Learned estimates of DFT results for known or invented materials (not simulated directly).

We ran ML-r²SCAN+rVV10 on a film of Ni₃C(10-14) (R-3c) on InGaAs₂(100) (P-4m2) [zincblende (110)], lattice match 2 (remark: this method failed a lab check) and found that its ideal work of separation is 2.61 J m-2.
We ran ML-r²SCAN+rVV10 on a film of CaMg₂Bi₂(0001) (P-3m1) on Th₂N₂Te(101) (I4/mmm), lattice match 2 (remark: this method failed a lab check) and found that its ideal work of separation is 1.16 J m-2.
When a film of YSi₂(001) (I4₁/amd) on La₂O₂Se(0001) (P-3m1) is calculated with ML-r²SCAN+rVV10 (remark: this method failed a lab check), the ideal work of separation is 1.01 J m-2.
We ran ML-r²SCAN+rVV10 on a film of CoPt(100) (P4/mmm) on Re(0001) (P6₃/mmc) (remark: this method failed a lab check) and found that its ideal work of separation is 5.00 J m-2.